Surrogate-model predictions

At the surrogate r2SCAN+rVV10 level, F-43m ScNiBi(100) on F-43m InP(110) shows a work of interfacial separation of 1.41 J/m^2. At the surrogate r2SCAN+rVV10 level, P63/mmc AlTi4N3(0001) on R-3c Ga2O3(01-12) (remark: this method failed a lab check: work of separation) shows a work of interfacial separation of 4.12 J/m^2. At the surrogate r2SCAN+rVV10 level, TiO2(110) [P42/mnm] covered by cubic Mg2Ge(110) shows a work of interfacial separation of 1.72 J/m^2. At the surrogate r2SCAN+rVV10 level, tetragonal FeGa3(101) covered by hexagonal TaB2(10-12) (remark: this method failed a lab check: work of separation) shows a work of interfacial separation of 4.02 J/m^2.